Surrogate-model predictions

compound  method  remark  result
monoclinic NbAs₂ (101̄)/tetragonal PdS (110) interface  ML-estimated r²SCAN+rVV10  this method failed a lab check: work of separation  work of separation per unit area 1.4 J/m^2
R-3m Ca2AsI(10-14) on Fm-3m SrS(100)  ML-estimated r²SCAN+rVV10  -  work of separation per unit area 1 J/m^2
cubic ZrMo₂ (111)/tetragonal TiH₂ (101) interface  ML-estimated r²SCAN+rVV10  -  work of separation per unit area 4.1 J/m^2
Pnnm PtO2(100) on Pbam Bi2Al4O9(100)  ML-estimated r²SCAN+rVV10  -  work of separation per unit area 0.6 J/m^2
hexagonal Ho (0001)/β-MoTe₂ (001) interface  ML-estimated r²SCAN+rVV10  -  work of separation per unit area 2 J/m^2
In (101) coating on Ti-terminated PbTiO₃ (100)  ML-estimated r²SCAN+rVV10  this method failed a lab check: a work of adhesion's change between two substrates  interface separation energy 0.6 J/m^2
cubic LaSe (100)/orthorhombic Rh₂S₃ (100) interface  ML-estimated r²SCAN+rVV10  this method failed a lab check: work of separation  work of separation per unit area 2.3 J/m^2
cubic La (100)/cubic BaSe (100) interface  ML-estimated r²SCAN+rVV10  this method failed a lab check: work of separation  work of separation per unit area 0.8 J/m^2